Surrogate-model predictions

| formula | functional | remark | result |
|---|---|---|---|
| Hf2S(10-10)/NdMg2(111) stack | ML-estimated r2SCAN+rVV10 | - | ideal work of separation (W_sep) 1.9 J m-2 |
| Pt(001) bonded to SnO2-terminated cubic perovskite-type BaSnO3(001) | ML-estimated r2SCAN+rVV10 | this method failed a lab check: a work of adhesion's change between two substrates | separation work 1.96 J m-2 |
| La10Si8O3(10-10)/TmTl(111) stack | ML-estimated r2SCAN+rVV10 | - | ideal work of separation (W_sep) 1.9 J m-2 |
| LiPd(10-11)/BaO(100) stack | ML-estimated r2SCAN+rVV10 | this method failed a lab check: work of separation | ideal work of separation (W_sep) 1.1 J m-2 |
| TiGe2(111)/MoB2(10-14) stack | ML-estimated r2SCAN+rVV10 | - | ideal work of separation (W_sep) 2.46 J m-2 |
| P6/mmm YB2(10-10) on Pnma Ir2Si(001) | ML-estimated r2SCAN+rVV10 | - | ideal work of separation (W_sep) 4.85 J m-2 |
| Ti2AlC(0001)/K2PtS2(011) stack | ML-estimated r2SCAN+rVV10 | this method failed a lab check: work of separation | ideal work of separation (W_sep) 2.05 J m-2 |
| C2/c Cu6Sn5(110) on Im-3m V(100) | ML-estimated r2SCAN+rVV10 | - | ideal work of separation (W_sep) 3.44 J m-2 |
| NiB(010)/OsSb2(010) stack | ML-estimated r2SCAN+rVV10 | this method failed a lab check: work of separation | ideal work of separation (W_sep) 1.48 J m-2 |
| TaB(111)/Pd3B(001) stack | ML-estimated r2SCAN+rVV10 | - | ideal work of separation (W_sep) 4.13 J m-2 |
| K3AuO(110)/AlAsO4(01-12) stack | ML-estimated r2SCAN+rVV10 | - | ideal work of separation (W_sep) 1.63 J m-2 |
| Ni3Ge(100)/SiO2(100) [I-42d] stack | ML-estimated r2SCAN+rVV10 | this method failed a lab check: work of separation | ideal work of separation (W_sep) 2.33 J m-2 |
| CaO2(001)/YCuS2(100) stack | ML-estimated r2SCAN+rVV10 | - | ideal work of separation (W_sep) 0.51 J m-2 |
| CuScO2(10-10)/WS2(0001) stack | ML-estimated r2SCAN+rVV10 | - | ideal work of separation (W_sep) 0.29 J m-2 |
| CrB(111)/ScPt3(100) stack | ML-estimated r2SCAN+rVV10 | - | ideal work of separation (W_sep) 4.09 J m-2 |
| Cu3Al(100)/Pt2B(10-10) stack | ML-estimated r2SCAN+rVV10 | - | ideal work of separation (W_sep) 3.3 J m-2 |
| Er(0001)/ScPt(110) stack | ML-estimated r2SCAN+rVV10 | - | ideal work of separation (W_sep) 2.78 J m-2 |
| MoP(10-10)/Nb3B4(001) stack | ML-estimated r2SCAN+rVV10 | - | ideal work of separation (W_sep) 5.05 J m-2 |
| Ta2Se(001)/Mo(100) stack | ML-estimated r2SCAN+rVV10 | - | ideal work of separation (W_sep) 1.95 J m-2 |
| KZnF3(110)/FeSe2(101) stack | ML-estimated r2SCAN+rVV10 | - | ideal work of separation (W_sep) 0.7 J m-2 |
| F-43m SiC(110) on Pnma ScAlO3(001) | ML-estimated r2SCAN+rVV10 | - | ideal work of separation (W_sep) 3.79 J m-2 |
| P-3m1 HfSe2(0001) on Fm-3m Rb2Se(111) | ML-estimated r2SCAN+rVV10 | - | ideal work of separation (W_sep) 0.25 J m-2 |
| P63/mmc Ti3SiC2(0001) on Pm-3m LaB6(111) | ML-estimated r2SCAN+rVV10 | - | ideal work of separation (W_sep) 3.9 J m-2 |
| Ti(0001)/V2B3(010) stack | ML-estimated r2SCAN+rVV10 | - | ideal work of separation (W_sep) 5.25 J m-2 |
| PtSi(100)/CaSO4(100) stack | ML-estimated r2SCAN+rVV10 | this method failed a lab check: work of separation | ideal work of separation (W_sep) 0.73 J m-2 |
| TiS2(0001)/UO3(110) stack | ML-estimated r2SCAN+rVV10 | - | ideal work of separation (W_sep) 0.22 J m-2 |
| IrO2(100)/TaN(10-10) [P-6m2] stack | ML-estimated r2SCAN+rVV10 | - | ideal work of separation (W_sep) 1.78 J m-2 |
| PtSi(100)/TaC(100) stack | ML-estimated r2SCAN+rVV10 | - | ideal work of separation (W_sep) 2.4 J m-2 |
| Ir(110)/YPt2(111) stack | ML-estimated r2SCAN+rVV10 | - | ideal work of separation (W_sep) 4.78 J m-2 |
| Li(110) on MgWO4(010) (wolframite structure) | ML-estimated r2SCAN+rVV10 | this method failed a lab check: a work of adhesion's change between two substrates | separation work 1.24 J m-2 |
| Nb3B2(110)/MoB(001) stack | ML-estimated r2SCAN+rVV10 | - | ideal work of separation (W_sep) 4.99 J m-2 |
| CoAl(110)/Al(100) stack | ML-estimated r2SCAN+rVV10 | - | ideal work of separation (W_sep) 3.41 J m-2 |